Crystal, Space group, Theory, Remark, Result
ZrSiSe/1L-MoSSe (Se side down) junction, -, ML-r²SCAN+rVV10, -, unrelaxed work of separation W_sep 0.3 J/m^2
trigonal CaMg2Bi2 (0001) covered by tetragonal ZrH2 (101), -, ML-r²SCAN+rVV10, this method failed a lab check, W_sep 0.9 J/m^2
Ca8Zn4Se9O3, Cmc21, "ML-HSE06 with spin-orbit coupling where it matters, over all directions", -, electron effective mass m* 0.3 mₑ
NaCl (common salt), "P21/m, monoclinic", ML-r²SCAN0, -, predicted energy band gap 7.6 eV